Machine-learning estimates, not calculations

With ML-HSE06, we obtain for a defect pair of Li at an interstitial site and a Re-on-Ga substitution in beta-Ga2O3 (space group C2/m) a complex binding energy (Re_Ga³⁺ + Li_i⁺ ⇌ (Re_Ga-Li_i)⁴⁺, isolated defects minus complex) of -1.1 eV.

With ML-predicted HSE06, we obtain for a defect pair of a Mo-on-Zn substitution and a Cu-on-Zn substitution in B4 ZnO a complex binding energy (Cu_Zn⁰ + Mo_Zn⁺ + e⁻ ⇌ (Cu_Zn-Mo_Zn)⁰, isolated defects minus complex) of 0.57 eV.

With surrogate HSE06, we obtain for a defect pair of a Mo-on-Si substitution and a C-on-Si substitution in hafnon (HfSiO4) a complex binding energy (C_Si²⁻ + Mo_Si²⁻ ⇌ (C_Si-Mo_Si)⁴⁻, isolated defects minus complex) of 0.09 eV.

With surrogate r2SCAN, we obtain for Si migration by the interstitial mechanism in Cu2O (space group Pn-3m) (cuprite, charge +2) a migration barrier of 0.81 eV.

Calculations on diffusion of interstitial O in 4H-SiC (q = +2) with ML-predicted HSE06 yield a migration barrier of 3.17 eV.

With surrogate HSE06, we obtain for a defect pair of a Mn-on-Ti substitution and a Ba-on-Ti substitution in anatase TiO2 a complex binding energy (Ba_Ti⁻ + Mn_Ti⁰ ⇌ (Ba_Ti-Mn_Ti)⁻, isolated defects minus complex) of 0.31 eV.

Calculations on diffusion of interstitial Cu in orthorhombic YF3 (q = +1) with ML-predicted r2SCAN yield a migration barrier of 1.02 eV.

Calculations on diffusion of interstitial Hf in wurtzite AlN (q = +2) with ML-r2SCAN yield a migration barrier of 1.99 eV.

With ML-predicted r2SCAN, we obtain for Mn migration by the interstitial mechanism in YOF (space group R-3m) (rhombohedral, charge +2) a migration barrier of 1.93 eV.

Calculations on a defect pair of a S-on-O substitution and a Ni-on-Y substitution in cubic Y2O3 with ML-HSE06 yield a complex binding energy (Ni_Y⁻ + S_O⁰ ⇌ (Ni_Y-S_O)⁻, isolated defects minus complex) of 1.19 eV.

Calculations on a defect pair of a Si self-interstitial and Cr at an interstitial site in diamond cubic Si with ML-predicted HSE06 yield a complex binding energy (Cr_i⁺ + Si_i⁺ ⇌ (Cr_i-Si_i)²⁺, isolated defects minus complex) of 1.01 eV.

With estimated HSE06, we obtain for a defect pair of a Nb-on-Sn substitution and a Be-on-Sn substitution in rutile SnO2 (space group P42/mnm) a complex binding energy (Be_Sn²⁻ + Nb_Sn⁺ ⇌ (Be_Sn-Nb_Sn)⁻, isolated defects minus complex) of 1.37 eV.

Calculations on a defect pair of a Si-on-S substitution and an Al-on-Mo substitution in 2H-MoS2 (space group P63/mmc) with ML-HSE06 yield a complex binding energy (Al_Mo⁻ + Si_S⁰ ⇌ (Al_Mo-Si_S)⁻, isolated defects minus complex) of 0.69 eV.

Calculations on a defect pair of a Si-on-As substitution and a Nb-on-Ga substitution in zinc-blende GaAs (space group F-43m) with estimated HSE06 (remark: shallow levels aren't counted) yield an ε(+/0) − E_v of 0.8 eV.

With ML-estimated r2SCAN, we obtain for diffusion of interstitial Ta in diamond-cubic Ge (q = 0) a migration barrier of 1.84 eV.

Calculations on a defect pair of an O vacancy and an Ag-on-Ge substitution in rutile GeO2 with ML-HSE06 yield a complex binding energy (Ag_Ge³⁻ + V_O⁰ ⇌ (Ag_Ge-V_O)³⁻, isolated defects minus complex) of 1.53 eV.

Calculations on B migration by the vacancy mechanism in Mo (space group Im-3m) (bcc, on Mo's site, paired with a vacancy of Mo) with ML-r2SCAN yield a migration barrier of 1.38 eV.

With surrogate HSE06, we obtain for a defect pair of K at an interstitial site and a C-on-Al substitution in alpha-Al2O3 (space group R-3c) (remark: shallow levels aren't counted) an E_c − ε(2-/4-) of 1.17 eV.

Calculations on a defect pair of a Nb-on-In substitution and a B-on-Ga substitution in CuAu-I ordered In0.5Ga0.5As (space group P-4m2) (ordered alloy structure) with surrogate HSE06 (remark: shallow levels aren't counted) yield an E_c − ε(2+/0) of 0.34 eV.

With estimated HSE06, we obtain for a defect pair of a Mn-on-Ga substitution and a Fe-on-Ga substitution in hexagonal GaN a complex binding energy (Fe_Ga⁰ + Mn_Ga⁻ ⇌ (Fe_Ga-Mn_Ga)⁻, isolated defects minus complex) of 0.22 eV.

Calculations on a defect pair of a Ge-on-Zr substitution and a Fe-on-Zr substitution in monoclinic ordered Hf0.5Zr0.5O2 (space group Pc) (ordered alloy structure) with ML-estimated HSE06 yield a complex binding energy (neutral pair from neutral constituents, isolated defects minus complex) of 0.21 eV.

Calculations on the Y–vacancy pair moving on the Hf sublattice in monoclinic HfO2 (q = -5) with ML-predicted r2SCAN yield a migration barrier of 2.76 eV.

With ML-estimated HSE06, we obtain for a defect pair of an Al-on-Si substitution and an Al-on-Si substitution in β-Si3N4 (remark: shallow levels aren't counted) an ε(-/2-) − E_v of 1.58 eV.

With ML-HSE06, we obtain for a defect pair of a Ta-on-B substitution and an Al-on-B substitution in hexagonal BN a complex binding energy (Fermi level in the middle of the gap, isolated defects minus complex) of 0.53 eV.